ordered Ga0.25Al0.75As [P-43m], Si(Ga), optimal growth conditions for forming the defect / ML-r2SCAN with HSE06 band edges (remark: further charges may be stable) / formation energy with Fermi level at valence band top (charge 0): 1.23 eV
YS3 [P-42_1m], Cl(S), optimal growth conditions for forming the defect / ML-r2SCAN+rVV10 with HSE06 band edges (remark: further charges may be stable) / formation energy with Fermi level at valence band top (charge 0): 1.31 eV
HgCd2Se2S [Cmc2_1], Li(Hg), optimal growth conditions for forming the defect / ML-r2SCAN+rVV10 with HSE06 band edges (remark: further charges may be stable) / formation energy with Fermi level at valence band top (charge 0): 0.91 eV
ordered InAs0.25P0.75 [P-43m], C(P), optimal growth conditions for forming the defect / ML-r2SCAN+rVV10 with HSE06 band edges (remark: further charges may be stable) / formation energy with Fermi level at valence band top (charge 0): 2.95 eV